Every entry in this file is a machine-learned estimate of what the listed functional would return, not a calculated or measured result. Some random noise has been added.

For the work of separation (relaxed separated slabs minus the joined interface, per unit area, with the impurity on its preferred side) of the K(110)-on-TaN-ended tungsten carbide-type TaN(10-11) interface carrying 12.9 F atoms per square nanometre (remark: not checked against measurements), ML-r2SCAN yields 0.1 J/m2.
Modelling Co(0001)/Al-ended V2AlC(0001) (211 MAX structure) with 6.0e14 N atoms per square centimetre between film and substrate (remark: not checked against measurements) with ML-r2SCAN, one finds that the work of separation is about 3.4 J/m².
ML-HSE06 | a cluster of one N substituted next to a vacancy in Si with an extra C atom between lattice sites attached | neutral-interstitial binding energy | 4.9 eV
The segregation energy (final minus initial energy as the dopant leaves the semiconductor interior for the best interface site) that ML-r2SCAN assigns to C at a site normally held by Si located at the Si(110)/Sb boundary (remark: an idealized interface) is -0.3 eV.
Estimated neutral-pair binding energy (positive when the pair is more stable than its separate neutral parts) for Ga occupying one Si site as a nearest neighbour of Ca on the Ge sublattice in SiGe, ordered as zinc blende (the real alloy is random) (ML-HSE06): 0.9 eV.
Going by ML-HSE06, the pair binding strength (energy by which the neutral pair lies below its separate neutral constituents) for one C atom in an interstitial position immediately neighbouring the N-on-O substitution in TiO2 (P42/mnm) should be 2.36 eV.
This section concerns Sr-ended orthorhombic perovskite-type SrSnO3(010) covered first with F at a coverage of 0.40 ML and then with Ru(0001) (remark: not checked against measurements), whose relaxed work of separation in ML-r2SCAN is 0.72 J/m².
For the P_Hf substitutional defect and Sc on the Hf sublattice in adjacent positions in the monoclinic HfO2 lattice, the ML-HSE06 defect-pair binding energy (all species neutral, positive for attraction) is about 5.8 eV.
What does ML-HSE06 give for the neutral-state binding energy of Ta at an interstitial site paired with one B atom in place of a host Ge atom at nearest-neighbour distance in Ge? 1.4 eV.
For the B_i defect and Cd at a site normally held by Mg in adjacent positions in the MgO lattice, the ML-HSE06 pair stabilization energy (energy saved by combining two neutral defects into a neutral complex) is about 1.5 eV.
In the ML-r2SCAN description of Sc3RuC4 on Si(110) with an extra F atom between lattice sites at the interface (remark: an idealized interface), the interfacial segregation energy (energy at the preferred interface site, taking the semiconductor interior as zero) is -3.22 eV.
Next is Na at an interstitial site and Te substituting for C on neighbouring sites in SiC (F-43m), where ML-HSE06 puts the pairing energy (isolated neutral defects minus neutral pair, positive if bound) at 0.0 eV.
